Approximate values: calculated results with some random noise added.

Checked the approximate hybrid DFT (HSE06) binding energy (positive if they attract) (between neutral defects) for N on O's site next to Zr on La's site in hexagonal La2O3 (P-3m1) (remark: a level of Zr_La(0) may be missing) and got about 2.78 eV.
We consider an interfacial Mg_Ge or Mg_Si defect in the Si0.5Ge0.5/Si(001) heterostructure (1.69×10¹⁴/cm²) (remark: the alloy is an ordered stand-in), for which the approximate DFT (r2SCAN) segregation energy (from the interior of Si) is -0.51 eV.
For InAs0.75Sb0.25/GaSb on GaSb(001), the approximate HSE06+SOC hole barrier from the first layer into the second is -0.19 eV.
Method: approximate r2SCAN (VASP, relaxed); property: segregation energy from the bulk; structure: Si-site In at the junction of amorphous Ti0.50Si0.50 with Si (sample no. 11, layer 1, site no. 1, local environment: 3 Ti, 3 Si); value: about -1.67 eV.
For the free energy of segregation to grain boundaries for K-doped Co at 400 K, the approximate DFT (r2SCAN) value is -2.63 eV.
Evaluating the migration barrier (in all three dimensions) for vacancy-mediated indium diffusion on the rhodium sublattice in fcc metallic rhodium with approximate DFT (r2SCAN) gives 1.9 eV.
If approximate hybrid DFT (HSE06) is used for a B_Si-V_N pair in disilicon dinitride oxide (Cmc21) (remark: B_Si–v_N can rearrange into a lower defect; v_N(0) can rearrange into a lower defect; v_N can rearrange into a lower defect), the resulting binding energy (positive if they attract) (between neutral defects) is 5.0 eV.
With approximate HSE06+SOC, the segregation energy from the bulk for Al for Si in the film (site 3, with 5 Ti and 2 Si as neighbours) at a contact of amorphous Ti0.33Si0.67 on Si, sample 1 is about -1.42 eV.
In the case of C in Pd at 900 K, the free energy of segregation to grain boundaries from approximate DFT (r2SCAN) is 0.2 eV.
The short answer is that the approximate hybrid DFT (HSE06) binding energy (positive if they attract) (between neutral defects) for Y on Zr's site next to a vacancy of O in monoclinic ZrO2 (P21/c) is about 4.22 eV.
The approximate r2SCAN+rVV10 prediction for the work of separation of a film of bcc Na(110) on orthorhombic InGaN2(110) [wurtzite (10-10)] (remark: this method failed a lab check: work of separation) is about 1.37 J/m².
